Estimated by a model fitted to DFT

With ML-predicted hybrid DFT (HSE06), we obtain for a pair made of vanadium at an interstitial site and interstitial gallium in wurtzite gallium nitride (remark: shallow levels aren't counted) a trap level E_t − E_v (+2/+1) of 2.24 eV.

With ML-estimated HSE06, we obtain for a complex of carbon at an indium site and silicon in place of one oxygen atom in bixbyite In2O3 (remark: shallow levels aren't counted) an energy of the +5/+3 transition above the valence band top of 1.53 eV.